We used a machine-learned model to estimate what the named method would give for every value below; these are not calculations or measurements. Some random noise has been added.

With the ML-predicted HSE06 functional, the neutral-state binding energy for Mo at a site normally held by N in the first coordination shell of a single P atom replacing N in Si2N2O works out to 1.0 eV.
Applied to the first-neighbour pair formed by Sn substituting for Mo and the N-on-S substitution in monolayer MoS2, ML-predicted HSE06 gives the pair binding strength (energy by which the neutral pair lies below its separate neutral constituents) as 0.25 eV.
With exchange and correlation described by ML-predicted HSE06, the neutral-pair binding energy for substitutional Cd on the Mg site and Br on the O sublattice on neighbouring sites in MgO (Fm-3m) is about 1.1 eV.
Modelling a pair of adjacent defects in Sc2O3 (Ia-3) comprising Pd occupying one Sc site and the Te-on-O substitution with ML-predicted HSE06, one finds that the binding energy (energy released when two neutral defects form a neutral pair) is 2.7 eV.
